Machine-learning estimates, not calculations

m-HfO2, one Co atom in an interstitial position directly beside N at an interstitial site / ML-HSE06 / binding energy with the Fermi level at the conduction band's bottom: 0.11 eV
wurtzite GaN, interstitial F as a nearest neighbour of substitutional Sn on the Ga site / estimated HSE06 / binding energy with the Fermi level at the valence band's top: -0.59 eV
4H-SiC [P63mc], complex of bromine on the silicon site and titanium on the silicon site / estimated HSE06 / binding energy of the +1 complex: 0.32 eV
θ-Al2O3, nearest-neighbor pair of a nickel atom at an interstitial site and a bromine atom occupying an oxygen site / surrogate HSE06 / neutral complex dissociation energy: 0.7 eV